Every entry in this file is a machine-learned estimate of what the listed functional would return, not a calculated or measured result. Some random noise has been added.

This section concerns substitutional Se on the Si site at an interface site in the NiSi2/SiGe(100) stack (remark: an idealized interface), whose interface segregation energy (referenced to the dopant inside the semiconductor, negative if the best interface site attracts it) in surrogate r2SCAN is about -0.98 eV.
Method: surrogate r2SCAN; property: segregation energy (minimum dopant energy over interface sites minus its energy within the semiconductor); structure: NbNi3 on Si(100) with interstitial Mo at the interface (remark: an idealized interface); value: -2.1 eV.
With surrogate HSE06, the pair binding energy (neutral pair from neutral constituents, positive if bound) for Fe on Si's site next to interstitial vanadium in zinc-blende SiGe (F-43m, an ordered alloy) is about 2.2 eV.
Applied to a single Bi atom replacing Si at the plane of contact between Pt3Si (cementite type) and SiGe(100) (remark: an idealized interface), surrogate r2SCAN gives the dopant segregation energy (best interface site relative to the semiconductor interior, negative if the interface is preferred) as -1.5 eV.
